At the ML-r2SCAN level, a-Fe70Cr17Si4B9 (at.%) (remark: a learned potential made the glass; the modulus is about 15% above a fully relaxed glass's) shows a tensile modulus of 147 GPa.
According to ML-r2SCAN+rVV10, non-crystalline W15Si45As26Te14 (at.%) (remark: a learned potential made the glass) has a tensile modulus of 66 GPa.
At the ML-r2SCAN+rVV10 level, amorphous Hf50Zr25Sr25 oxide (remark: a learned potential made the glass) shows a tensile modulus of 111 GPa.
According to ML-r2SCAN+rVV10, non-crystalline Ge17Sb19Te25S39 (at.%) (remark: a learned potential made the glass) has a tensile modulus of 19.1 GPa.